Estimates, from a fitted model

Columns: ML-estimated band-gap energy [eV]; ML-estimated formation enthalpy per atom [eV/atom]; ML-estimated bulk modulus [GPa]; ML-estimated volume per atom [Å³]
Dy3GaBaS7 = 2.76 -2.09 68 23
LiNbSiO5 = 4.42 -2.93 93 11.6
Er2SiS4.75Te0.25 = 2.38 -1.73 70 21
Gd0.85La0.15H3 = 2.42 -0.61 75 10.4
Fe2Pd(SeO)2 = 0.58 -0.85 67 15.8
Ag0.22Bi2S2.91Se0.09 = 1.02 -0.32 42.6 26
Bi2Se1.9S1.1 = 0.40 -0.32 43.8 27
Ga1.23Cu0.77Se2.2 = 1.60 -0.63 61 22
R-3m NaInS0.1Se1.9 = 2.54 -0.97 41.2 24
Al0.92Ga0.08N = 5.76 -1.57 207 10.5
Rb3B6FO10 = 6.80 -2.70 50.1 13.2
NdCrS0.85Cl0.15O6 = 3.14 -2.49 85 13.4
Ag0.98Tl0.02InSeS = 1.62 -0.48 47.0 26
SrCu2SnO4 = 1.89 -1.70 92 14.5
H4AgC2O2N3 = 4.10 -0.34 15.6 10.5
Cs2MgRb2Te4 = 2.03 -1.11 13.5 44